Machine-learning estimates, not calculations

Formula	Space group	System	Theory	Result
α-Al2O3	-	Cl_O-Ni_i complex	ML-estimated HSE06	complex binding energy with E_F at mid-gap -0.02 eV
hexagonal GaN	-	Ti at a Ga site paired with a Na interstitial	surrogate HSE06	binding energy (Fermi level at the conduction band's bottom) 0.17 eV
monoclinic HfO2	-	substitutional Cu on the Hf site with substitutional Sc on the Hf site as its nearest neighbour	surrogate HSE06	binding energy (positive if they attract) (Cu_Hf(-1) + Sc_Hf(-1) → Cu_Hf–Sc_Hf(-2)) 0.1 eV
4H-SiC	-	B on C's site next to Mg on Si's site	ML-predicted HSE06	binding energy, neutral complex from neutral partners 1.4 eV
β-Si3N4	P63/m	complex of a Sb_Si substitution and Zr replacing a Si atom	ML-predicted HSE06	binding energy when E_F lies at the conduction band's bottom -0.74 eV
alpha-quartz SiO2	P3221	zirconium atom occupying a silicon site beside tellurium on the oxygen site	surrogate HSE06	neutral binding energy 0.49 eV
cubic BN	-	single Zn atom replacing B adjacent to one La atom in place of a host B atom	ML-estimated HSE06	pair binding energy at total charge -1 -0.06 eV
InGaZnO4	P2/m	extra, interstitial nitrogen atom beside iron at an indium site, an ordered alloy	surrogate HSE06	fixed-charge binding energy (q = +2) 0.52 eV
wurtzite AlN	-	single W atom replacing Al with S substituting for N as its nearest neighbour	estimated HSE06	association energy for S_N(+1) + W_Al(+1) → S_N–W_Al(+2) -0.23 eV
CuAu-I ordered InGaAs2	P-4m2	Mn_In-C_i pair, an ordered alloy	surrogate HSE06	binding energy (positive if they attract) (Mn_In(-1) + C_i(+1) → Mn_In–C_i(0)) 1.1 eV
hafnon, HfSiO4	-	single Sc atom replacing Hf next to Zn on the Si sublattice	ML-HSE06	binding energy of the 0 complex 0.7 eV
alpha-Ge	-	one F atom in an interstitial position next to O on the Ge sublattice	ML-HSE06	binding energy (attraction positive) for O_Ge(+2) + F_i(-1) → O_Ge–F_i(+1) 1.82 eV
zinc-blende SiGe	-	vanadium interstitial neighboring Sb incorporated on the Ge sublattice, ordered alloy structure	ML-predicted HSE	association energy for E_F = E_v + E_g/2 (energy released on pairing) -0.15 eV
zinc-blende BAs	-	Ga on B's site next to Lu on B's site	estimated HSE06	charge-neutral pair binding energy -0.11 eV
monoclinic ZrO2	-	one C atom in place of a host O atom immediately neighbouring substitutional W on the Zr site	estimated HSE06	association energy for C_O(+4) + W_Zr(+2) → C_O–W_Zr(+6) -0.52 eV
Si2N2O	Cmc21	N on O's site next to interstitial vanadium (V, which isn't a vacancy)	estimated HSE06	binding energy (positive if they attract) (N_O(-1) + vanadium_i(+1) → N_O–vanadium_i(0)) 1.68 eV